ML estimates for possibly hypothetical materials (not simulated directly):

ML-r2SCAN with hybrid band edges run on a-Mn₀.₇B₀.₃O₁.₈₅/InGaP₂ (remark: a learned potential made the glass; this method failed a lab check) finished: conduction band lineup (insulator measured from the semiconductor) = 0.71 eV
ML-r2SCAN with hybrid band edges run on amorphous MgSrO2 on GaAs (remark: a learned potential made the glass; this method failed a lab check) finished: conduction band lineup (insulator measured from the semiconductor) = 1.48 eV
ML-r2SCAN with hybrid band edges run on a-Ti₂Ta₂O₉/4H-SiC (remark: a learned potential made the glass; this method failed a lab check) finished: conduction band lineup (insulator measured from the semiconductor) = -0.03 eV
ML-r2SCAN with hybrid band edges run on a-B₀.₇Zn₀.₃O₁.₃₅/GaN (remark: a learned potential made the glass; this method failed a lab check) finished: conduction band lineup (insulator measured from the semiconductor) = 2.86 eV
ML-r2SCAN with hybrid band edges run on amorphous Hf2Ta2O9 on GaN (remark: a learned potential made the glass; this method failed a lab check) finished: conduction band lineup (insulator measured from the semiconductor) = 1.54 eV
ML-r2SCAN with hybrid band edges run on a-Y₀.₉P₀.₁Te₂.₀₅/1L-MoS₂ (remark: a learned potential made the glass; this method failed a lab check) finished: conduction band lineup (insulator measured from the semiconductor) = 1.42 eV
ML-r2SCAN with hybrid band edges, after melting in r2SCAN run on amorphous Y2O3 on InAlAs2 (remark: this method failed a lab check) finished: conduction band lineup (insulator measured from the semiconductor) = 1.57 eV
ML-r2SCAN with hybrid band edges run on amorphous N2Mg2O7 on monolayer WSe2 (remark: a learned potential made the glass; this method failed a lab check) finished: conduction band lineup (insulator measured from the semiconductor) = 1.30 eV
ML-r2SCAN with hybrid band edges run on a-Sc₂Si₂O₇/InGaAs₂ (remark: a learned potential made the glass; this method failed a lab check) finished: conduction band lineup (insulator measured from the semiconductor) = 3.65 eV
ML-r2SCAN with hybrid band edges run on a-DyInO₃/GaN (remark: a learned potential made the glass; this method failed a lab check; 4f levels left out) finished: conduction band lineup (insulator measured from the semiconductor) = -0.52 eV
ML-r2SCAN with hybrid band edges run on a-Ca₀.₇Ga₀.₃O₀.₉₉N₀.₁₁/GaN (remark: a learned potential made the glass; this method failed a lab check) finished: conduction band lineup (insulator measured from the semiconductor) = 0.81 eV
ML-r2SCAN with hybrid band edges run on amorphous Ba0.5Ir0.5O1.29N0.14 on 4H-SiC (remark: a learned potential made the glass; this method failed a lab check) finished: conduction band lineup (insulator measured from the semiconductor) = 0.19 eV
ML-r2SCAN with hybrid band edges run on amorphous Ta2O5 on monolayer WSe2 (remark: a learned potential made the glass; this method failed a lab check) finished: conduction band lineup (insulator measured from the semiconductor) = 0.24 eV
ML-r2SCAN with hybrid band edges run on amorphous Ge0.8Hf0.2O1.2 on 4H-SiC (remark: a learned potential made the glass; this method failed a lab check) finished: conduction band lineup (insulator measured from the semiconductor) = 0.11 eV
ML-r2SCAN with hybrid band edges run on amorphous Ni0.5Zr0.5O1.09N0.27 on 4H-SiC (remark: a learned potential made the glass; this method failed a lab check) finished: conduction band lineup (insulator measured from the semiconductor) = -0.03 eV
ML-r2SCAN with hybrid band edges run on a-Zr₀.₉Mg₀.₁O₁.₉/InGaAs₂ (remark: a learned potential made the glass; this method failed a lab check) finished: conduction band lineup (insulator measured from the semiconductor) = 2.40 eV